ML-r²SCAN+rVV10 predicts that KHf4N5 in R-3m has a bulk modulus of 183 GPa.
ML-r2SCAN meta-GGA predicts that CHf2Ta in No. 127 has a bulk modulus of 173 GPa.
ML-r²SCAN+rVV10 with HSE06 band edges predicts that a Fdd2 PtF4 (010)/P4_2/mnm TiO2 (100) heterostructure, lattice match 2 has a valence band offset ΔEv (positive if lower in the substrate) of -0.38 eV.
ML-r²SCAN with hybrid band edges gives 1L WSe2 with an a-Sc0.7Hf0.3O1.65 overlayer (remark: a learned potential made the glass; this method failed a lab check) a conduction band offset (CBO, the insulator relative to the semiconductor) of 1.90 eV.
ML-r2SCAN meta-GGA predicts that amorphous SiO2/HfO2 with a mixed-oxide dipole layer (75% Nb, 25% W) (remark: a learned potential made the glass; this method failed a lab check; the HfO2 is largely crystalline) has a ΔVT of -0.226 V.
ML-r²SCAN+rVV10 with HSE06 band edges predicts that the Cu (111)/1L α-In2Se3 (octahedral In down) junction (remark: this method failed a lab check) has a ΦBn of -0.49 eV.
ML-r2SCAN meta-GGA gives Al10Fe2Lu in No. 63 a free-carrier plasma frequency of 1.97 eV.
ML-r²SCAN+rVV10 gives ordered Ba0.75Sr0.25S in No. 65 an estimated energy gap of 2.48 eV.
ML-r²SCAN+rVV10 gives Cs3Dy2LaSe6 in No. 12 (remark: 4f levels left out) an estimated energy gap of 2.26 eV.
ML-r2SCAN meta-GGA gives a film of Y2In on SiGe (100) an energy per unit interface area of -0.88 J m⁻².
ML-r2SCAN meta-GGA gives Al3O7Ta in No. 146 an estimated energy gap of 4.53 eV.
ML-r²SCAN+rVV10 gives CsK5PdPt6Te10 in No. 160 an elastic shear modulus of 13.3 GPa.
an ML model of a dielectric-dependent hybrid + SOC gives a PbTiO3/BiAl0.25Sc0.75O3 heterostructure on a (001) KTaO3 substrate (remark: this method failed a lab check) a valence band offset ΔEv (positive if lower in the second layer) of 0.21 eV.
ML-r²SCAN+rVV10 gives Ti–Si–La–O glass (28.3 at.% Ti, 3 at.% Si, 2.4 at.% La and 66.3 at.% O) (remark: a learned potential made the glass) a mass density of 3.99 g/cm^3.
ML-r2SCAN meta-GGA predicts that BiO8VY2 in No. 65 (at 300 K) has a κ_lat without phonon-isotope scattering of 6.6 W/m-K.
ML-r²SCAN+rVV10 gives Mn2HfO6 in C2/m a bulk modulus of 192 GPa.
ML-r2SCAN meta-GGA predicts that Br3CNNa4O in No. 62 has a formation energy per atom of -1.43 eV atom⁻¹.
ML-r2SCAN meta-GGA gives Al as a dilute alloying solute in Nb a heat of solution with respect to the pure elemental solute of -0.75 eV.
ML-r²SCAN, quasi-harmonic to first order gives CaCu4Fe2LaTa2 in No. 139 a r2SCAN-calculated average linear thermal expansivity at T = 300 K of 11.3 10⁻⁶/K.
ML-r²SCAN+rVV10 gives bilayer YSnTe (remark: this method failed a lab check) an interfacial work of separation of 0.375 J m⁻².
ML-r2SCAN meta-GGA gives crystalline W3MoN4 on a-HfO2 (remark: a learned potential made the glass) an ideal work of separation with unrelaxed surfaces of 1.74 J m⁻².
ML-r2SCAN meta-GGA gives AuPb3 on H-terminated diamond(001) an energy per unit interface area of 0.59 J m⁻².
ML-r²SCANh gives Hf24Si7CO64 in P-42m an estimated energy gap of 5.95 eV.
ML-r2SCAN meta-GGA predicts that Au2Ga2Pr in No. 58 has a formation energy per atom of -0.70 eV atom⁻¹.